largely disordered Tl3Ni on top of a-ZrO2, interfacial oxygen 2 nm⁻² / ML-r²SCAN (remark: a learned potential made the glass; this method failed a lab check) / WF_eff: 4.3 eV
ZnW14AlO24 (No. 1) / ML-r²SCAN / formation energy per atom: -1.8 eV per atom
MgTe2 (Pa-3) / ML-HSE / electronic part of the relative permittivity (ε_el): 8
PNCl2 (No. 36), chlorine interstitial / ML-HSE (remark: further charges may be stable) / (+/0) defect level above the top of the valence band: 1.9 eV
Ca3Co8B6 (No. 69) / ML-r²SCAN / bulk elastic modulus: 171 GPa
KRhNp2S4 (No. 38) / ML-r²SCAN / formation energy per atom: -1.7 eV per atom
CoSr on top of a-HfO2 / ML-r²SCAN (remark: a learned potential made the glass) / unrelaxed interfacial separation energy per unit area: 2.3 J/m^2
amorphous Sr38Al28Sb22Sc12 oxide / ML-r²SCAN (remark: a learned potential made the glass) / per-atom formation energy: -2.9 eV per atom
Rb2NaVSe4 (No. 70), (112) surface, from the bulk band edges / ML-HSE / ionization energy: 5.3 eV
V on AlN(10-10) / ML-r²SCAN with HSE06 band edges (remark: this method failed a lab check) / electron barrier height: 2.4 eV
AgCd2GaS4 (No. 121), gallium-site silicon, in the growth that favours it most / ML-r²SCAN with HSE06 band edges (remark: further charges may be stable) / formation energy with the Fermi level at midgap: 0.1 eV
YVO4 (I41/amd), Y migration by the interstitial mechanism, charge: 3, path: the easiest / ML-r²SCAN on a learned potential's paths / activation energy for migration: 0.9 eV
amorphous SiO2-WO3-ZrO2 (24 mol% WO3 and 19 mol% ZrO2, balance SiO2) / ML-r²SCAN with HSE06's shift (remark: a learned potential made the glass; this method failed a lab check) / predicted optical band gap E_g from the Tauc plot: 4.5 eV
CsThMo2O8Cl (No. 14), (010) surface / ML-r²SCAN / ionization energy: 7.5 eV
Sc6Ni2Si (Immm) / ML-r²SCAN / predicted bandgap: 0.0 eV
Rh (No. 194), arsenic dissolved at low concentration / ML-r²SCAN / solution energy E_sol (elemental solute reference): -0.3 eV
amorphous Ga43S57 / ML-r²SCAN+rVV10 (remark: a learned potential made the glass) / energy of formation ΔE_f: -0.7 eV per atom
junction between PbHfO3 and Ba0.5Ca0.5Hf0.75Ge0.25O3 on a (001) SrHfO3 substrate / an ML model of a dielectric-dependent hybrid with spin–orbit coupling (remark: this method failed a lab check) / VBO (PbHfO3 − Ba0.5Ca0.5Hf0.75Ge0.25O3): 1.2 eV
BaYPt4 (No. 44) / ML-r²SCAN / plasma energy ħω_p: 3.4 eV
Li4GaSbO6 (No. 5), (001) surface, from the bulk band edges / ML-r²SCAN / ionization energy: 5.4 eV
Zr3Co2IrGa3 (No. 189) / ML-r²SCAN / predicted bandgap: 0.0 eV
bcc Ta, titanium dissolved at low concentration / ML-r²SCAN / solution energy E_sol (elemental solute reference): 0.3 eV
NiAl3O6 (No. 1), (110) surface, from the bulk band edges / ML-HSE / ionization energy: 7.5 eV
ScVO4 (No. 141), vanadium-on-scandium antisite / ML-HSE (remark: further charges may be stable) / (+/0) defect level above the top of the valence band: 1.9 eV
Ti6Ge2N (P42/mnm) / ML-r²SCAN / direction-averaged coefficient of linear thermal expansion (CLTE) at 300 K: 8 ×10⁻⁶ K⁻¹
GeRuO4 (No. 11), (011) surface / ML-r²SCAN+U / ionization energy: 6.5 eV
Mg2SnSiP4 (No. 82), tin-site aluminum / ML-DD-RSH-CAM (remark: further charges may be stable) / (0/-) defect level above the top of the valence band: 0.2 eV
S4Fe2 (No. 102) / ML-HSE06 with spin-orbit coupling where it matters / effective mass of electrons: 0.8 m_e
junction between Al0.75In0.25P and GaP0.6875As0.3125 on a (001) Si substrate / ML-HSE06 with spin–orbit coupling (remark: this method failed a lab check) / CBO (GaAs0.3125P0.6875 − In0.25Al0.75P): 0.4 eV
amorphous In20S11Te69 / ML-r²SCAN with HSE06's shift (remark: a learned potential made the glass; this method failed a lab check) / predicted optical band gap E_g from the Tauc plot: 0.7 eV
La5N4O3 (No. 14) / ML-r²SCAN+rVV10 / bulk elastic modulus: 112 GPa
amorphous B2O3-SiO2-ZrO2 (31.6 mol% B2O3 and 17.1 mol% ZrO2, balance SiO2) / ML-r²SCAN+rVV10 (remark: a learned potential made the glass) / Young's modulus: 46 GPa